Estimated by a model fitted to DFT

tetragonal Rb$_{2}$CaH$_{4}$(001) deposited on trigonal SiO$_{2}$(10$\bar{1}$1) / estimated r²SCAN+rVV10 / interfacial work of separation: 0.79 J/m²
cubic NaCl(100) deposited on rhombohedral LaAlO$_{3}$(01$\bar{1}$2) / estimated r²SCAN+rVV10 / interfacial work of separation: 0.64 J/m²
rhombohedral Ni$_{3}$Se$_{2}$(10$\bar{1}$1) deposited on hexagonal KSnAs(10$\bar{1}$0) / estimated r²SCAN+rVV10 (remark: this method failed a lab check: work of separation) / interfacial work of separation: 0.69 J/m²
Fm-3m Co(100) on Cmc21 Cs2S3(110) / estimated r²SCAN+rVV10 (remark: this method failed a lab check: work of separation) / interfacial work of separation: 1 J/m²
orthorhombic Nb$_{2}$C(100) deposited on hexagonal Co(0001) / estimated r²SCAN+rVV10 / interfacial work of separation: 3.27 J/m²
Im-3m Ta(110) on Fm-3m InTe(100) / estimated r²SCAN+rVV10 / interfacial work of separation: 2.43 J/m²
tetragonal CuAu(110) deposited on monoclinic TaSb$_{2}$(001) / estimated r²SCAN+rVV10 / interfacial work of separation: 2.77 J/m²
orthorhombic Sr$_{2}$Sn(001) deposited on cubic NaCl(100) / estimated r²SCAN+rVV10 / interfacial work of separation: 0.35 J/m²